Estimates for ideal, clean interfaces

Crystal & Theory & Remark & Work of separation [J/m²] \\
\hline
tetragonal calcium molybdate (112)/cubic silicon(111) interface & surrogate r²SCAN+rVV10 & - & 1.5 \\
Pbam Bi2Al4O9(010) on P42/mnm ZnF2(100) & surrogate r²SCAN+rVV10 & - & 0.5 \\
hexagonal titanium(10$\bar{1}$0)/rhombohedral cesium dichloroiodide (10$\bar{1}$1) interface & surrogate r²SCAN+rVV10 & this method failed a lab check: work of separation & 2.4 \\
I4/mmm Mn3Ga(001) on Fm-3m Ni(111) & surrogate r²SCAN+rVV10 & - & 4.2 \\
hexagonal Zr$_{5}$Si$_{3}$(10$\bar{1}$0)/perovskite neodymium gallate (100) interface & surrogate r²SCAN+rVV10 & this method failed a lab check: work of separation & 3 \\
α-V$_{3}$S(110)/tetragonal barium titanate (110) interface & surrogate r²SCAN+rVV10 & this method failed a lab check: work of separation & 1.9 \\
orthorhombic Y$_{3}$Ge$_{5}$(010)/orthorhombic palladium monosilicide (101) interface & surrogate r²SCAN+rVV10 & - & 1.8 \\
tin(100) on an aluminum fluoride (10$\bar{1}$0) substrate & surrogate r²SCAN+rVV10 & this method failed a lab check: a work of adhesion's change between two substrates & 0.2 \\
orthorhombic indium phosphate (001)/orthorhombic bismuth metasilicate (110) interface & surrogate r²SCAN+rVV10 & - & 1.4 \\
silver(001) on a rutile-type germanium dioxide (110) substrate & surrogate r²SCAN+rVV10 & this method failed a lab check: a work of adhesion's change between two substrates & 1.1 \\
P-3m1 Ta2C(01-11) on R-3m NaHF2(11-20) & surrogate r²SCAN+rVV10 & this method failed a lab check: work of separation & 0.8 \\
P4/mmm NbRu(101) on P4/mmm K2PdCl4(111) & surrogate r²SCAN+rVV10 & this method failed a lab check: work of separation & 2 \\
hexagonal tantalum diboride (10$\bar{1}$1)/rhombohedral BiAlO$_{3}$(11$\bar{2}$0) interface & surrogate r²SCAN+rVV10 & this method failed a lab check: work of separation & 1.9 \\
cubic AuZn(100)/face-centered cubic silver(110) interface & surrogate r²SCAN+rVV10 & - & 2.3 \\
zinc(0001) on a potassium tantalate (110) substrate & surrogate r²SCAN+rVV10 & this method failed a lab check: a work of adhesion's change between two substrates & 0.6 \\
P-3m1 PtTe2(0001) on Im-3m Nb(110) & surrogate r²SCAN+rVV10 & - & 2.1 \\
cubic zirconium dodecaboride (110)/orthorhombic Y$_{3}$Ge$_{5}$(001) interface & surrogate r²SCAN+rVV10 & - & 2.1 \\
Pnnm Pd2B(101) on P6/mmm CoSn(10-10) & surrogate r²SCAN+rVV10 & - & 2.9 \\
Pnma BaCu2S2(001) on Pnma BaI2(001) & surrogate r²SCAN+rVV10 & - & 0.7 \\
P63cm YInO3(10-10) on I-4 ZnGa2Te4(100) & surrogate r²SCAN+rVV10 & - & 0.4 \\
cubic Laves phase ZrW$_{2}$(111)/hexagonal Nb$_{2}$AlC(0001) interface & surrogate r²SCAN+rVV10 & - & 6.4 \\
cubic barium selenide (100)/cubic cesium hexachloroplumbate(IV) (100) interface & surrogate r²SCAN+rVV10 & - & 0.2 \\
Fm-3m Co(100) on Pm-3m HoTl(111) & surrogate r²SCAN+rVV10 & - & 2.9 \\
cubic scandium arsenide (100)/cubic BaNbO$_{3}$(100) interface & surrogate r²SCAN+rVV10 & - & 1.2 \\
cubic LaPd$_{3}$(100)/cubic copper(I) iodide (100) interface & surrogate r²SCAN+rVV10 & this method failed a lab check: work of separation & 1.5 \\
I-42m NiSi3P4(101) on P63/mmc AgCoO2(0001) & surrogate r²SCAN+rVV10 & - & 2.3 \\
Pm-3m BaNbO3(100) on Pnnm RuAs2(101) & surrogate r²SCAN+rVV10 & this method failed a lab check: work of separation & 2.2 \\
fcc palladium(111)/trigonal CaCd$_{2}$As$_{2}$(0001) interface & surrogate r²SCAN+rVV10 & this method failed a lab check: work of separation & 2.1 \\
F-43m LiAlSi(100) on Pnnm RuP2(101) & surrogate r²SCAN+rVV10 & - & 2.6 \\
Pbcn Mo2C(010) on P63/mmc Ti2GaN(0001) & surrogate r²SCAN+rVV10 & - & 5.1 \\
cubic iron(110)/fcc rhodium(100) interface & surrogate r²SCAN+rVV10 & - & 5.2 \\
tetragonal Ba$_{2}$ZnN$_{2}$(101)/cubic indium antimonide (100) interface & surrogate r²SCAN+rVV10 & - & 1.1 \\